# Approximate values from a learned model for possibly hypothetical materials (not first-principles results)

With ML-r2SCAN+rVV10 with HSE06 band edges, we obtain for ZrN(100)/monolayer arsenene (remark: this method failed a lab check) an electron barrier of 0.31 eV.
With ML-r2SCAN+rVV10 with HSE06 band edges, we obtain for HfSiS/monolayer WSSe (Se side down) (remark: this method failed a lab check) an electron barrier of 1.48 eV.
With ML-r2SCAN+rVV10 with HSE06 band edges, we obtain for Sb(01-12)/monolayer ZrNCl (remark: this method failed a lab check) an electron barrier of 0.19 eV.
Calculations on monolayer SnSe on Ir(100) with ML-r2SCAN+rVV10 with HSE06 band edges (remark: this method failed a lab check) yield an electron barrier of 0.59 eV.
Calculations on Ag(110)/monolayer MoSi<sub>2</sub>N<sub>4</sub> with ML-r2SCAN+rVV10 with HSE06 band edges (remark: this method failed a lab check) yield an electron barrier of 0.03 eV.
Calculations on NiAl(110)/monolayer α-In<sub>2</sub>Se<sub>3</sub> (tetrahedral In down) with ML-r2SCAN+rVV10 with HSE06 band edges (remark: this method failed a lab check) yield an electron barrier of 0.56 eV.
Calculations on monolayer HfS2 on VN(100) with ML-r2SCAN+rVV10 with HSE06 band edges (remark: this method failed a lab check) yield an electron barrier of 0.26 eV.
With ML-r2SCAN+rVV10 with HSE06 band edges, we obtain for Td-WTe<sub>2</sub>/monolayer SnSe (remark: this method failed a lab check) an electron barrier of 1.34 eV.
With ML-r2SCAN+rVV10 with HSE06 band edges, we obtain for Cr(100)/monolayer WSe<sub>2</sub> (remark: this method failed a lab check) an electron barrier of 0.66 eV.
Calculations on Ru(10-10)/monolayer InSe with ML-r2SCAN+rVV10 with HSE06 band edges (remark: this method failed a lab check) yield an electron barrier of 1.02 eV.
With ML-r2SCAN+rVV10 with HSE06 band edges, we obtain for Pt(100)/monolayer BiOCl (remark: this method failed a lab check) an electron barrier of 0.16 eV.
Calculations on HfTe<sub>2</sub>/monolayer ZrS<sub>2</sub> with ML-r2SCAN+rVV10 with HSE06 band edges (remark: this method failed a lab check) yield an electron barrier of 0.26 eV.